Surrogate-model predictions

GaN, complex formed by a Sn substitutional on Ga and a N self-interstitial | estimated HSE | pair binding energy for n-type limit, EF = Ec (> 0 is attractive) 0.68 eV
diamond cubic Si in Fd-3m, Sb on Si's site next to interstitial Li | ML-estimated HSE | pair binding energy for n-type limit, EF = Ec (> 0 is attractive) -0.1 eV
β-Si3N4 in #176, complex formed by a S substitutional on N and an Y substitutional on Si | estimated HSE | pair binding energy for S_N^+ + Y_Si^+ -> (S_N-Y_Si)^2+ (> 0 is attractive) 0.57 eV
antiferrodistortive SrTiO3, complex formed by a W substitutional on Sr and Be at an interstitial site | ML-estimated HSE | pair binding energy for W_Sr^+ + Be_i^2+ -> (W_Sr-Be_i)^3+ (> 0 is attractive) 0.32 eV
InGaZnO4 in #10, complex formed by an Al substitutional on Zn and a Li substitutional on Ga, an ordered alloy | ML-predicted HSE | pair binding energy for Al_Zn^+ + Li_Ga^- -> (Al_Zn-Li_Ga)^0 (> 0 is attractive) 0.54 eV
GaP, complex formed by a C substitutional on P and the P vacancy | estimated HSE | pair binding energy for neutral defects (> 0 is attractive) 1.87 eV
zircon-type HfSiO4, migration of the Mo interstitial, singly positive | ML-estimated r²SCAN | migration barrier 1.02 eV
4H-SiC in #186, complex formed by a Be substitutional on C and an In substitutional on C | surrogate HSE (remark: shallow levels aren't counted) | ε(+/0) − Ev 1.24 eV
rhombohedral LiTaO3, diffusion of O-site Te via O vacancies, doubly positive | ML-r²SCAN | migration barrier 2.77 eV
CdTe, complex formed by a Sn substitutional on Cd and Fe at an interstitial site | ML-predicted HSE (remark: shallow levels aren't counted) | Ec − ε(+/0) 0.53 eV
HfZrO4 in #7, complex formed by an As substitutional on O and a Sb substitutional on Hf, an ordered alloy | surrogate HSE | pair binding energy for neutral defects (> 0 is attractive) 2.78 eV
h-BN in #194, complex formed by a B-on-N antisite and a Li substitutional on B | ML-predicted HSE | pair binding energy for B_N^0 + Li_B^+ -> (B_N-Li_B)^+ (> 0 is attractive) 4.76 eV